Estimated by a model fitted to DFT

Ru(0001) (P63/mmc) on InGaP2(001) (P-4m2) [zincblende (100)] was studied in ML-predicted r2SCAN+rVV10 (remark: this method failed a lab check: work of separation), where its work of separation equals 3.04 J/m². C(0001) (P63/mmc) on Pt3Ge(211) (I4/mcm) was studied in ML-predicted r2SCAN+rVV10, where its work of separation equals 0.46 J/m².